{"formula": "NaTa0.75Sb0.25O3/AgNbO3 on CaTiO3(001)", "xc": "an ML model of a dielectric-dependent hybrid + spin-orbit coupling", "remark": "this method failed a lab check", "electron barrier from the first layer into the second [eV]": -1.33}
{"formula": "LaScO3/AgNbO3 heterojunction on BaSnO3(001)", "xc": "an ML model of a dielectric-dependent hybrid + spin-orbit coupling", "remark": "this method failed a lab check", "electron barrier from the first layer into the second [eV]": -3.04}
{"formula": "BaxSr1−xTiO3 (x = 0.5)/SrxCa1−xZrO3 (x = 0.5) heterojunction on Ba0.5Sr0.5ZrO3(001)", "xc": "an ML model of a dielectric-dependent hybrid + spin-orbit coupling", "remark": "this method failed a lab check", "electron barrier from the first layer into the second [eV]": 1.92}
{"formula": "β-AlGaO3/β-(AlxGa1−x)2O3 (x = 0.375) heterojunction on β-Al0.5Ga1.5O3(−201)", "xc": "an ML model of a dielectric-dependent hybrid + spin-orbit coupling", "remark": "this method failed a lab check", "electron barrier from the first layer into the second [eV]": -0.26}
{"formula": "La0.5Bi0.5Ga0.75Sc0.25O3/CaSnO3 heterojunction on KTaO3(001)", "xc": "an ML model of a dielectric-dependent hybrid + spin-orbit coupling", "remark": "this method failed a lab check", "electron barrier from the first layer into the second [eV]": -0.64}
{"formula": "β-Al0.75Ga1.25O3/β-Al1.5In0.5O3 on β-Ga2O3(001)", "xc": "an ML model of a dielectric-dependent hybrid + spin-orbit coupling", "remark": "this method failed a lab check", "electron barrier from the first layer into the second [eV]": 0.18}
{"formula": "CaSnO3/CaSnxGe1−xO3 (x = 0.5) heterojunction on CaZr0.5Ge0.5O3(001)", "xc": "an ML model of a dielectric-dependent hybrid + spin-orbit coupling", "remark": "this method failed a lab check", "electron barrier from the first layer into the second [eV]": -0.35}
{"formula": "KTaO3/LaLuO3 heterojunction on Sr0.5Pb0.5HfO3(001)", "xc": "an ML model of a dielectric-dependent hybrid + spin-orbit coupling", "remark": "this method failed a lab check", "electron barrier from the first layer into the second [eV]": 3.23}